These calculated values have been blurred a little, so none is exact.

The approximate HSE06 hybrid DFT value of the ΔE (main interface site → interfacial interstitial site) for H in an interfacial interstitial site of the Si$_{0.5}$Ge$_{0.5}$/Si(001) heterostructure (1.69×10¹⁴ per cm²) (remark: the alloy is an ordered stand-in) is about 0.1 eV.
The pair binding energy for neutral defects (isolated defects minus complex) that approximate HSE06 hybrid DFT assigns to the $\mathrm{Al_{Zr}}$-$\mathrm{La_{Zr}}$ associate in monoclinic zirconia (#14) (remark: the host may rearrange around Al_Zr–La_Zr(0)) is about 2.05 eV.
Result for NaRhO$_2$(0001) (R$\bar{3}$m) deposited on TlF(001) (Pbcm), approximate r2SCAN+rVV10 with HSE06 band edges level, VBO (NaRhO$_2$ relative to TlF): about 1.29 eV.
As for Li-doped Al at 800 K, the grain boundary segregation free energy with approximate r2SCAN meta-GGA comes out at about -0.2 eV.
Checked the approximate HSE06 hybrid DFT interface segregation energy with respect to a bulk-like site in AlN for magnesium sitting on aluminum or gallium sites where the AlN layer meets the underlying GaN(0001) (2.85×10¹⁴ per cm²) and got -0.3 eV.
When crystalline Nb3WC4 on amorphous HfO2 (remark: a learned potential made the glass) is treated with approximate r2SCAN meta-GGA, the unrelaxed W$_{sep}$ is about 2.07 J/m².
